A fitted model's guesses for real and hypothetical materials (not simulated directly):

Nb6Ge3TeO2 (space group P63/mmc), (10-10) surface by ML-DFT-r2SCAN → E_vac − E_F 4.2 eV
(1 2 1) SnAl3 surface (space group Pmmn, no. 59) by ML-DFT-r2SCAN → E_vac − E_F 4.1 eV
(10-12) RhFe2Br2 surface (space group P63/mcm, no. 193) by ML-DFT-PBEsol → E_vac − E_F 4.6 eV
(3 1 0) W3IrGe2 surface (space group Pbcn, no. 60) by ML-DFT-r2SCAN → E_vac − E_F 4.6 eV
Sc3AuGa3 (space group Imm2), (132) surface by ML-DFT-r2SCAN → E_vac − E_F 3.9 eV
(10-12) Ir3KO6 surface (space group P-31m, no. 162) by ML-DFT-r2SCAN → E_vac − E_F 4.7 eV
(1 2 -2) Al6CoZn5 surface (space group P2/m, no. 10) by ML-DFT-r2SCAN → E_vac − E_F 4.3 eV
(01-15) Mo4Cr3 surface (space group R-3m, no. 166) by ML-DFT-r2SCAN → E_vac − E_F 4.1 eV